MgTiCu₄ (P4/mmm, No. 123)
functional: ML-DFT (r2SCAN)
plasma frequency: 3.83 eV